Approximate values from a learned model for materials that may not exist (not first-principles results)

When amorphous Si56Y30Sr14 oxynitride with 13% N is calculated with ML-r²SCAN (remark: a learned potential made the glass), the ΔE$_{form}$ is -3.00 eV atom⁻¹. When Pd$_{4}$Ag$_{3}$H$_{3}$ (palladium silver hydride) in #166 is calculated with ML-r²SCAN, the plasma energy is 5.32 eV. When a dilute O solute in W in Pm-3n is calculated with ML-r²SCAN, the ΔH$_{sol}$ (elemental solute reference) is 0.62 eV. When In$_{2}$Se (indium selenide) in #166 is calculated with ML-r²SCAN, the Drude plasma frequency calculated with r2SCAN is 3.78 eV. When amorphous 89.2SiO2–8.2TiO2–2.6Y2O3 (mol%) is calculated with ML-r²SCAN (remark: a learned potential made the glass), the ΔE$_{form}$ is -2.98 eV atom⁻¹. We ran ML-r2SCAN+rVV10 on a neutral hafnium-site vacancy (VHf) in HfGeSe$_{3}$ in #62 (Hf-rich) and found that its formation energy E$_{f}$ is 6.46 eV. We ran ML-r²SCAN on CsRbTeF$_{6}$ in #143 and found that its average electron effective mass is 2.56 m₀. We ran ML-r²SCAN on a (211)-oriented surface of Mn$_{2}$BeB$_{2}$ (manganese beryllium boride) in #127 and found that its vacuum work function is 4.66 eV. When CaAg2SiSe4 in I222 is calculated with ML-HSE06, the high-frequency dielectric constant is 6.62. We ran ML-r2SCAN with HSE06 band edges on the fluorine interstitial (F$_\text{i}$) in perovskite LaLuO$_{3}$ (Δμ at the growth limit of lowest defect ΔH$_{f}$) (remark: further charges may be stable) and found that its defect formation energy with E$_{F}$ halfway between the VBM and CBM is -0.02 eV. When Ca3Ti2O6 in P-1 is calculated with ML-r2SCAN+U and PBEsol+U, the high-frequency dielectric constant is 5.34. When non-crystalline AsSbTeS (atomic ratio As:Sb:Te:S = 15:8:15:62) is calculated with an ML model of a learned potential, the dens. is 3.54 g/cm3. We ran ML-r²SCAN on a Ca$_{2}$N/6H-SiC(000$\bar{1}$) Schottky contact and found that its interfacial energy γ is 1.05 J/m2. We ran ML-HSE06 on a (0001)-oriented surface of Zn$_{4}$InGaO$_{7}$ (zinc indium gallium oxide) in #194 (from the bulk band edges) and found that its ionization potential (IP) is 7.04 eV. When a (11$\bar{1}$)-oriented surface of Y$_{6}$IrSe$_{5}$ (yttrium iridium selenide) in #12 is calculated with ML-r2SCAN+rVV10, the surface energy per unit area is 0.97 J/m2. When an a-Zn$_{0.8}$Si$_{0.2}$O$_{1.2}$/4H-SiC gate stack is calculated with ML-r2SCAN with hybrid band edges (remark: a learned potential made the glass; this method failed a lab check), the conduction-band offset ΔE$_{c}$ (Zn$_{0.8}$Si$_{0.2}$O$_{1.2}$ relative to 4H-SiC) is -0.98 eV. When amorphous Sn43Si28Mg26Ga3 oxide is calculated with ML-r2SCAN+rVV10 (remark: a learned potential made the glass), the dens. is 4.64 g/cm3. When P$\bar{3}$m1 PdTe$_{2}$(0001) deposited on Pm$\bar{3}$m ScF$_{3}$(100) is calculated with ML-r2SCAN+rVV10 (remark: this method failed a lab check), the W$_{sep}$ is 0.20 J/m2. We ran ML-r²SCAN on ScZr$_{3}$C$_{3}$Br$_{2}$ in #11 and found that its formation energy per atom is -1.25 eV atom⁻¹. When the VN(100)/single-layer SnS$_{2}$ contact is calculated with ML-r2SCAN+rVV10 with HSE06 band edges (remark: this method failed a lab check), the Schottky barrier Φ$_{n}$ is 0.14 eV. When the Nb_Hf + Hf_Nb antisite pair in HfNb$_{2}$O$_{5}$ (hafnium niobium oxide) in #2 (charge: 0) is calculated with ML-r²SCAN, the energy cost of swapping two nearby atoms is 1.57 eV. When a (11$\bar{2}$0)-oriented surface of Sm$_{3}$CoAlS$_{7}$ (samarium cobalt aluminum sulfide) in #173 is calculated with ML-r²SCAN (remark: 4f levels left out), the ionization potential (IP) is 4.18 eV. When Ca$_{7}$Ag$_{3}$Sn$_{2}$Rh$_{3}$Au$_{2}$ in #44 is calculated with ML-r²SCAN, the formation energy per atom is -0.56 eV atom⁻¹. We ran ML-r2SCAN+rVV10 on non-crystalline LaSnSe (atomic ratio La:Sn:Se = 46:38:16) (remark: a learned potential made the glass) and found that its dens. is 6.31 g/cm3. We ran ML-r²SCAN on a (110)-oriented surface of Na$_{5}$S$_{2}$F in #63 and found that its surface energy per unit area is 0.37 J/m2. We ran ML-HSE06 with spin–orbit coupling on Hg$_{x}$Mg$_{1-x}$S (x = 0.6875)/InP (substrate: InP(001)) (remark: this method failed a lab check) and found that its valence band discontinuity ΔE$_{v}$ (positive if higher in Hg$_{0.6875}$Mg$_{0.3125}$S) is -0.48 eV. We ran ML-r²SCAN on Y$_{2}$Zn$_{2}$Cu$_{2}$Ni$_{2}$Sn in #99 and found that its formation energy per atom is -0.35 eV atom⁻¹. We ran ML-r²SCAN on Hf$_{3}$Zr$_{3}$NbBi$_{2}$ intermetallic in #189 and found that its plasma energy is 2.22 eV. When non-crystalline WSeS (atomic ratio W:Se:S = 16:67:17) is calculated with ML-r2SCAN+rVV10 (remark: a learned potential made the glass), the dens. is 4.68 g/cm3. When interstitial barium (Ba$_\text{i}$) diffusion in Ba$_{5}$Ta$_{4}$CuO$_{16}$ (barium tantalum copper oxide) in #165 (ion charge: 2, path: the easiest) is calculated with ML-r2SCAN on a learned potential's paths, the activation barrier for hopping is 0.79 eV. When Nb3Rh on AlN(000-1) is calculated with ML-r2SCAN with HSE06 band edges (remark: this method failed a lab check), the Schottky barrier Φ$_{n}$ is 2.12 eV.